Compound & Space group & Functional & Elastic constant C$_{44}$ [GPa] \\
\hline
Mn$_{2}$FeNiO$_{6}$ & R3 & ML-r²SCAN+U & 86.1 \\
Cs2RbInAs2 & Ibam & ML-r²SCAN+rVV10 & 6.5 \\
NaTi$_{2}$Mn$_{6}$Ge$_{6}$ & Pmm2 & ML-r²SCAN & 47.2 \\
TiAlSn$_{3}$Pd$_{12}$ & P6$_{3}$mc & ML-r²SCAN & 59.1 \\
Ge$_{2}$AlSbO$_{6}$ & R3 & ML-r²SCAN & 15.0 \\
ordered Ba$_{0.25}$Ca$_{0.75}$Te & P4/mmm & ML-r²SCAN+rVV10 & 13.6 \\
K3SbP3O9N & P213 & ML-r²SCAN+U & 17.7 \\
K$_{2}$MoBr$_{4}$F$_{2}$ & Fmmm & ML-r²SCAN+U & 6.8 \\
PtAgC & P2/m & ML-r²SCAN & 27.3 \\
Sr$_{3}$Ti$_{2}$O$_{7}$ & Imm2 & ML-r²SCAN & 71.1 \\
W2CoSi2 & C2/m & ML-r²SCAN & 157.4 \\
PrPt$_{2}$B$_{2}$C & I4/mmm & ML-r²SCAN & 68.6 \\
ZrTa$_{5}$Fe$_{6}$Os$_{2}$ & Pmma & ML-r²SCAN & 85.3 \\
La$_{8}$Ga$_{16}$NiSn$_{12}$Ir$_{3}$ & Fm$\bar{3}$m & ML-r²SCAN & 42.4 \\
ordered Ba$_{0.5}$Ca$_{0.5}$O & P$\bar{6}$m2 & ML-r²SCAN & 39.5 \\
Al$_{15}$Po$_{6}$Te$_{9}$N$_{5}$ & Pmmn & ML-r²SCAN+rVV10 & 17.8 \\
Bi2ZnAl & Pmm2 & ML-r²SCAN & 18.5 \\
Na$_{2}$TiSi$_{3}$O$_{9}$ & P222$_{1}$ & ML-r²SCAN & 55.3 \\
ScCrB3 & P21/m & ML-r²SCAN & 203.9 \\
Nb$_{3}$Zn$_{2}$Ge & P4/mmm & ML-r²SCAN & 108.9 \\
CaMo3Cu2 & P6/mmm & ML-r²SCAN & 52.9 \\
Mn$_{6}$Nb$_{6}$Cu$_{3}$O$_{23}$ & P6$_{3}$/mmc & ML-r²SCAN+U & 39.5 \\
GaPd$_{2}$In$_{2}$Bi$_{2}$ & C2/m & ML-r²SCAN+rVV10 & 23.4 \\
Sn3YSe4 & Cmmm & ML-r²SCAN+rVV10 & 22.2 \\
Pd$_{3}$Pb$_{2}$S$_{2}$ & R$\bar{3}$m & ML-r²SCAN & 23.4 \\
VAg$_{2}$RhF$_{10}$ & C2/m & ML-r²SCAN & 11.0 \\
RaLi$_{4}$MgGe$_{2}$ & P$\bar{4}$m2 & ML-r²SCAN & 30.9 \\
ErAgSn & P6$_{3}$mc & ML-r²SCAN & 55.7 \\
La$_{4}$Ti$_{3}$O$_{12}$ & P2$_{1}$/c & ML-r²SCAN & 70.1 \\
BaIr$_{2}$As$_{2}$ & C2/c & ML-r²SCAN & 45.5 \\
BaLa$_{3}$MnAl$_{8}$Sn$_{3}$ & R3 & ML-r²SCAN & 39.0 \\
Au$_{3}$InF$_{7}$ & Cm & ML-r²SCAN & 12.5 \\